# Predictions of a model fitted to DFT for possibly hypothetical materials

crystal, symmetry, functional, remark, "relative change in magnetic moment per unit volumetric strain, (dM/M)/(dV/V)"
YMnRh, Imma, ML-r²SCAN, -, 0.60
Y-Co compound YCo3, #221, ML-r²SCAN, -, 0.65
Sr-Y-Ti-Mo compound Sr3Y6Ti3Mo4, #71, ML-r²SCAN, -, 2.08
Ba39Sr9Y12TiNi6, Im-3, ML-r²SCAN, -, 0.54
Mg7Co7Ge8Pt3Rh7, #216, ML-r²SCAN, -, 1.32
Li2Ho2V3PO14, #4, ML-r²SCAN, 4f moments left out, 0.29
SrCu2(SO3)2N2, #4, ML-r²SCAN, -, 0.09
BiRuWO6, C2, ML-r2SCAN+U, -, 0.43
Y3CrS6 (yttrium chromium sulfide), #146, ML-r²SCAN, -, 0.23
Ag2CrFe, P4/mmm, ML-r²SCAN, -, 0.49
Ru-Pd-Cu compound RuPd2Cu, #139, ML-r²SCAN, -, 1.80
V2Mn3Ge (vanadium manganese germanide), #166, ML-r²SCAN, -, 1.77
V3In2O2 (vanadium indium oxide), #166, ML-r²SCAN, -, 1.44
Pb3Cr2F12 (lead chromium fluoride), #2, ML-r2SCAN+U, -, 0.01
IrZnB (iridium zinc boride), #11, ML-r²SCAN, -, 1.59
BaHf3MgZr3Ru8, Pmmm, ML-r²SCAN, -, 4.39
La-Cr-Cu-Ir compound La3Cr2Cu15Ir, #83, ML-r²SCAN, -, 0.55
Ca9Mn2N8 (calcium manganese nitride), #8, ML-r²SCAN, -, 0.53
V4C2AsS, #187, ML-r²SCAN, -, 8.22
Sc2Pt3Co3B4 (scandium platinum cobalt boride), #156, ML-r²SCAN, -, 2.97
MnAlTeO6, #15, ML-r²SCAN, -, 0.24
W-Ni-Pt compound W3NiPt2, #12, ML-r²SCAN, -, 6.98
Zr-Fe-Ir compound Zr2Fe7Ir4, #51, ML-r²SCAN, -, 0.73
CrNi2Ir, P-31c, ML-r²SCAN, -, 2.44